Wherever a method is named below, the value is a machine-learned estimate of what it would give, not a calculation or measurement. Some random noise has been added.

Going by estimated r2SCAN, the relaxed separation work for the Ag(001)/WSi2(001) (molybdenum disilicide structure) interface after the addition of 6.5 atoms of Cl per square nanometre (remark: not checked against measurements) should be about 0.53 J/m².
For the relaxed work of separation (cost per unit area of detaching the film, with the impurity on the more favourable face) for a layer of Na(110) on a substrate of N-ended tungsten carbide-type TaN(0001) with 5.6 atoms of O per square nanometre sandwiched between them (remark: not checked against measurements), the estimated r2SCAN value is 0.1 J/m2.
According to estimated r2SCAN+rVV10, the impurity-modified work of separation for Au(111) deposited over Cl at a coverage of 1/4 ML on B-ended rhenium diboride-type ReB2(0001) (remark: this method has passed no lab check, and failed one on pairs that react) equals 0.48 J/m2.
Q: What is the estimated r2SCAN+rVV10 relaxed work of adhesion for an interface holding 9.8 atoms of B per square nanometre between Cu(111) and Ti-ended aluminium diboride-type TiB2(0001) (remark: this method has passed no lab check, and failed one on pairs that react)? A: about 4.1 J/m2.
The work of separation (relaxed, with the impurity staying on whichever surface gives the lower energy) that estimated r2SCAN+rVV10 assigns to Ir(111) on rock salt-type TaN(001) with 6.2e14 atoms/cm² of Ti between them (remark: this method has passed no lab check, and failed one on pairs that react) is 2.9 J/m².
Modelling Al3Sc(111) deposited over F at a dose of 3.3e14 cm^-2 on rutile-type IrO2(110) (remark: this method has passed no lab check, and failed one on pairs that react) with estimated r2SCAN+rVV10, one finds that the work of adhesion (energy per area to part the interface into relaxed surfaces, leaving the impurity where the energy is lower) is about 3.5 J/m2.
